Surrogate-model predictions

ZrTe5 (010) grown on NbGe2 (10-11); ML-predicted r²SCAN+rVV10; work of separation 1.01 J/m²
Mo5Si3 (101) grown on ErMg (111); ML-predicted r²SCAN+rVV10; work of separation 3.36 J/m²
LaB6 (111) grown on Ti (0001); ML-predicted r²SCAN+rVV10; work of separation 4.07 J/m²
Co2FeAl (110) grown on Ag (100); ML-predicted r²SCAN+rVV10; work of separation 2.79 J/m²
Mg (10-10) grown on SrAl4O7 (110); ML-predicted r²SCAN+rVV10 (remark: this method failed a lab check: work of separation); work of separation 1.32 J/m²
TaSb2 (20-1) grown on Bi3Se4 (0001); ML-predicted r²SCAN+rVV10; work of separation 0.32 J/m²
V(110) on PtCoO2(01−12) (delafossite structure); ML-predicted r²SCAN+rVV10 (remark: this method has passed no lab check, and failed one on pairs that react); work of separation 4.57 J/m²
NiSb (0001) grown on Ca2SiO4 (100); ML-predicted r²SCAN+rVV10 (remark: this method failed a lab check: work of separation); work of separation 1.26 J/m²
Fm-3m YSb(100) on Fm-3m HfN(100); ML-predicted r²SCAN+rVV10; work of separation 1.32 J/m²
YSb (100) grown on Ti2GaN (10-11); ML-predicted r²SCAN+rVV10; work of separation 1.45 J/m²
Ru (0001) grown on tetragonal HfO2 (101); ML-predicted r²SCAN+rVV10 (remark: this method failed a lab check: work of separation); work of separation 1.63 J/m²
P63/mmc Zr(10-10) on Pnma Cr3C(011); ML-predicted r²SCAN+rVV10; work of separation 4.46 J/m²
W2B (001) grown on BiI3 (0001); ML-predicted r²SCAN+rVV10 (remark: this method failed a lab check: work of separation); work of separation 1.2 J/m²
VTc (110) grown on LaOF (101); ML-predicted r²SCAN+rVV10 (remark: this method failed a lab check: work of separation); work of separation 1.37 J/m²
SiS2 (010) grown on MgIn2S4 (100); ML-predicted r²SCAN+rVV10; work of separation 0.18 J/m²
ZnSnAs2 (100) grown on VFeSb (100); ML-predicted r²SCAN+rVV10; work of separation 2.45 J/m²